Estimated by a model fitted to DFT

| Formula | Symmetry | Case | Functional | Remark | Result |
|---|---|---|---|---|---|
| wurtzite GaN | P63mc | Cu_Ga-S_N complex | ML-predicted HSE06 | shallow levels aren't counted | transition level above valence band (0/-1) 1.22 eV |
| 4H-SiC | - | Zn_Si-Cl_i pair | estimated HSE06 | shallow levels aren't counted | ε(0/-1) above the valence band maximum 0.68 eV |
| rutile TiO2 | P42/mnm | complex of magnesium in place of one titanium atom and a sulfur atom occupying an oxygen site | estimated HSE06 | shallow levels aren't counted | +2/0 level, VBM-referenced 1.48 eV |
| diamond-cubic Ge | - | F interstitial directly beside the Pd_Ge substitutional defect | estimated HSE06 | shallow levels aren't counted | +1/0 charge-state transition energy above the VBM 0.08 eV |
| polar orthorhombic HfO2 | - | Na on Hf's site next to Ta on Hf's site | estimated HSE06 | shallow levels aren't counted | ε(-2/-3) referenced to the valence band edge 5.22 eV |
| hafnon, HfSiO4 | - | nearest-neighbor pair of interstitial Co and a vacancy on the Si site | ML-HSE06 | shallow levels aren't counted | energy of the 0/-1 transition above the valence band top 2.55 eV |
| crystalline InGaZnO4, with Ga and Zn ordered in rows | - | P_Ga-Na_i complex | estimated HSE06 | shallow levels aren't counted | transition level above valence band (+3/+1) 2.49 eV |
| theta-alumina | C2/m, No. 12 | vanadium interstitial neighboring Zr at the Al position | ML-estimated hybrid DFT (HSE06) | shallow levels aren't counted | trap level Et − Ev (3+/2+) 2.74 eV |
| monoclinic ZrO2 | - | La-on-Zr substitution and Zn at a site normally held by Zr on neighbouring sites | ML-HSE06 | shallow levels aren't counted | position of the -1/-3 level above the VBM 1.81 eV |
| wurtzite ZnO | P63mc | Cu at a site normally held by Zn as a nearest neighbour of As substituting for O | ML-HSE06 | shallow levels aren't counted | ε(+1/0) − E_V 0.94 eV |
| α-quartz SiO2 | - | O_Si-O_i complex | estimated HSE06 | shallow levels aren't counted | +2/+1 charge-state transition energy above the VBM 0.08 eV |
| C | Fd-3m | F on C's site next to interstitial Cr | ML-predicted HSE06 | shallow levels aren't counted | transition level for +1/0 relative to the VBM 2.25 eV |
| wurtzite AlN | - | P substituting for N paired with the Mn_Al substitutional defect at nearest-neighbour distance | ML-HSE06 | shallow levels aren't counted | energy of the +2/+1 transition above the valence band top 1.01 eV |
| zinc-blende InP | - | As_In substitution paired with Mo in place of one In atom | ML-predicted HSE06 | shallow levels aren't counted | location of ε(+3/+2) above the valence band edge 0.33 eV |
| rhombohedral LaAlO3 | - | 1NN complex of the Mg_Al substitutional defect with Y at a site normally held by Al | estimated HSE06 | shallow levels aren't counted | thermodynamic charge transition level (+1/-1) from the valence band 0.44 eV |
| cubic CaF2 | - | V_Ca-Cr_i pair | estimated HSE06 | shallow levels aren't counted | +3/+2 thermodynamic level (from VBM) 0.33 eV |